Estimated by a model fitted to DFT

Tl(0001)/Al$_{2}$O$_{3}$(100) (β-gallia structure) stack; ML-r2SCAN+rVV10 (remark: this method failed a lab check: a work of adhesion's change between two substrates); work of separation 0.45 J/m²
TaB(111) on top of TaC(100); ML-r2SCAN+rVV10; work of separation 3.06 J/m²